At the ML-r²SCAN with hybrid band edges level, Ca0.9Al0.1O1.05 in contact with 4H-SiC (remark: a learned potential made the glass; this method failed a lab check) shows an Ec(Ca0.9Al0.1O1.05) - Ec(4H-SiC) of -0.4 eV. According to ML-r²SCAN+rVV10, the (10-10) face of BaCuHf in P63/mmc has a surface energy per unit area of 0.7 J/m2.